ML-r2SCAN gives the a-HfO2/crystalline W3Al interface, with 2 interfacial O atoms per nm² (remark: a learned potential made the glass) an unrelaxed work of adhesion of 3.11 J/m^2.

ML-r2SCAN gives the a-Al2O3/crystalline AlW interface, with 2 interfacial O atoms per nm² (remark: a learned potential made the glass) an unrelaxed work of adhesion of 2.27 J/m^2.

ML-r2SCAN gives the a-HfSiO4/crystalline Nb3Ti interface, with 2 interfacial O atoms per nm² (remark: a learned potential made the glass) an unrelaxed work of adhesion of 2.15 J/m^2.

ML-r2SCAN predicts that the a-ZrO2/CdW interface (remark: a learned potential made the glass) has an unrelaxed work of adhesion of 0.82 J/m^2.

ML-r2SCAN predicts that the a-Al2O3/AgLu interface (remark: a learned potential made the glass) has an unrelaxed work of adhesion of 2.96 J/m^2.

ML-r2SCAN predicts that MoTl on amorphous Al2O3 (remark: a learned potential made the glass) has an unrelaxed work of adhesion of 0.43 J/m^2.

ML-r2SCAN gives RuZr on amorphous HfSiO4 (remark: a learned potential made the glass) an unrelaxed work of adhesion of 2.27 J/m^2.

ML-r2SCAN gives the a-ZrO2/crystalline Hf3PbC4 interface (remark: a learned potential made the glass) an unrelaxed work of adhesion of 1.75 J/m^2.